Estimated by a model fitted to DFT

At the ML-HSE level, the Na-Sn pair (Na_Si–Sn_Si) in α-quartz SiO2 (remark: shallow levels aren't counted) shows an Ec − ε(−/2−) of 4.05 eV.
At the ML-predicted r²SCAN level, O migration by the interstitial mechanism in GaAs in F-43m (zinc-blende, charge 0) shows a migration barrier of 1.92 eV.
According to ML-estimated HSE, the B-vacancy pair (B_Ca–V_Ca) in fluorite CaF2 has a binding energy for (B_Ca–V_Ca)^0 formed from B_Ca^+ + V_Ca^- (positive = bound) of 1.2 eV.
At the ML-HSE level, the Ba-Ti pair (Ba_Mo–Ti_Mo) in 2H-MoS2 in #194 shows a binding energy for Fermi level at the conduction band minimum (positive = bound) of -0.87 eV.
At the estimated HSE level, the Ga-N pair (Ga_O–N_O) in monoclinic ZrO2 in #14 (remark: shallow levels aren't counted) shows an ε(−/2−) − Ev of 3.71 eV.
According to ML-predicted HSE, C on N's site next to Nb on Al's site in wurtzite AlN in P63mc has a binding energy for neutral defects (positive = bound) of 3.34 eV.
At the ML-predicted HSE level, Hf on Ga's site next to interstitial Co in wurtzite GaN in P63mc (remark: shallow levels aren't counted) shows an ε(+/0) − Ev of 3.1 eV.
According to ML-HSE, Sn on Si's site next to a vacancy of N in β-Si3N4 in P63/m has a binding energy for (Sn_Si–V_N)^- formed from Sn_Si^0 + V_N^- (positive = bound) of 2.24 eV.